Predictions of a model fitted to DFT for real and hypothetical materials

Within ML-r2SCAN+rVV10 with HSE06 band edges, ML α-In2Se3 (tetrahedral In down) contacted by TaS2 (remark: this method failed a lab check) is found to have an electron barrier of 1.38 eV.
a cubic Ga3Al9Hf2Y10La3(311) slab (F-43m, no. 216) was studied in ML-r²SCAN, where its work function equals 3.24 eV.